Ca8Pd5Au (space group I-4, No. 82), Ca and Pd on each other's sites, charge: 0
functional: ML-DFT-r2SCAN
energy to exchange two nearby atoms: 1.94 eV

NbSb3O7 (space group P-1, No. 2)
functional: ML-DFT-HSE06
electronic permittivity: 4.92

CaBi2Nb2O9 (calcium bismuth niobate) (space group C2/m, No. 12)
functional: ML-DD-r2SCANH with spin-orbit coupling
predicted band gap: 4.01 eV

C2/c BiVO4(010) on P-3m1 CaMg2N2(0001)
functional: ML-r2SCAN+rVV10
remark: this method failed a lab check
work of separation: 1.21 J/m²

Ca0.5Sr0.5HfO3–BaZrO3 heterointerface grown on Ba0.5Sr0.5Hf0.5Sn0.5O3(001)
functional: an ML model of a dielectric-dependent hybrid with spin–orbit coupling
remark: this method failed a lab check
hole barrier from the first layer into the second: -0.12 eV

AgRu gate on ZrO2
functional: ML-DFT-r2SCAN
remark: a learned potential made the glass; this method failed a lab check
effective work function: 4.07 eV

C26H28CdMg4O8 (space group P-1, No. 2)
functional: ML-r2SCAN+rVV10
hole mass: 11.7 m_e

cubic FeCo(110)/orthorhombic PbZrO3(001) junction
functional: ML-r2SCAN+rVV10
remark: this method failed a lab check
work of separation: 1.64 J/m²